# Machine-learning estimates for real and hypothetical materials (not simulated directly)

We ran ML-HSE06 on a S-on-In antisite defect (S(In)) in CuInS2 in P-4m2 (remark: further charges may be stable) and found that its acceptor ionization energy (0/−1) is 0.65 eV.

When Ba3RaVP3O14 in Amm2 is calculated with ML-r2SCAN, the average electron effective mass is 17.6 m_e.

We ran ML-r2SCAN on a (311)-oriented surface of PuZn2 in Fd-3m and found that its specific surface energy is 1.19 J/m^2.

We ran ML-r2SCAN+U on CuAsF5 in C2/c and found that its E_f is -2.01 eV/atom.

We ran an ML model of a dielectric-dependent hybrid + SOC on PbTiO3/LaAlO3 on SrTiO3(001) (remark: this method failed a lab check) and found that its Ec(second layer) - Ec(first layer) is 1.91 eV.

When the ZrO2–crystalline Mo3ZrC4 interface, with 7 interfacial O atoms per nm² is calculated with ML-r2SCAN (remark: a learned potential made the glass; this method failed a lab check), the Φm,eff is 4.14 eV.

When Ta2NbAu in Cmmm is calculated with ML-r2SCAN, the E_f is -0.09 eV/atom.

When a (118)-oriented surface of Hf2Zr12ScC12 in I-4 is calculated with ML-r2SCAN, the specific surface energy is 1.96 J/m^2.

When a (311)-oriented surface of Ag3VS4 in C2/c (from the bulk band edges) is calculated with ML-r2SCAN+rVV10, the ionization energy is 5.76 eV.

When the (001) surface of Sc3Ir in Cmcm is calculated with ML-r2SCAN, the work function is 3.12 eV.

When Ti3Pd2Pt3 in Immm is calculated with ML-r2SCAN, the predicted band-gap energy is 0.00 eV.

When monolayer ZrNCl on Cd(0001) is calculated with ML-r2SCAN+rVV10 with HSE06 band edges (remark: this method failed a lab check), the n-type SBH is 0.12 eV.

We ran ML-r2SCAN+U on BaTi3(BO3)4 in C2 and found that its predicted band-gap energy is 0.95 eV.

We ran ML-r2SCAN+rVV10 on bilayer SrBi2O4 (remark: this method failed a lab check) and found that its work of separation W_sep is 0.353 J/m^2.

We ran ML-r2SCAN+rVV10 on a (001)-oriented surface of MgCaBr4 in P2/m and found that its ionization energy is 7.68 eV.

When Tb2VNi3 in R-3m is calculated with ML-r2SCAN, the B0 is 114 GPa.

When amorphous Zr12Ga16Te62Se10 is calculated with ML-r2SCAN+rVV10 (remark: a learned potential made the glass), the formation energy per atom is -0.31 eV/atom.

When (GeO2)0.592(SrO)0.291(La2O3)0.117 glass is calculated with ML-r2SCAN (remark: a learned potential made the glass), the formation energy per atom is -2.74 eV/atom.

We ran ML-r2SCAN on TiNiGa in P63/mmc (remark: without LO-TO splitting) and found that its highest Γ-point phonon frequency is 292 1/cm.

When a Se-on-Cs antisite defect (Se(Cs)) in CsKSeO3 in P-3m1 is calculated with ML-r2SCAN with HSE06 band edges (remark: further charges may be stable), the transition level ε(+1/0) measured from the VBM is 2.59 eV.

When Os(0001) on Li3PO4(010) (lithiophosphate structure) is calculated with ML-r2SCAN+rVV10 (remark: this method failed a lab check), the W_sep is 0.76 J/m^2.

We ran ML-r2SCAN on amorphous Si52Sc21Al21Ti6 oxide (remark: a learned potential made the glass) and found that its predicted Eg (with band tails) is 3.54 eV.

When Ag2CuMnO4 in P2/m is calculated with ML-r2SCAN+U, the average electron effective mass is 0.97 m_e.

When W on Nb's site in Cu6TaNbSe8 in F-43m is calculated with ML-DD-RSH-CAM (remark: further charges may be stable), the acceptor ionization energy (0/−1) is 2.47 eV.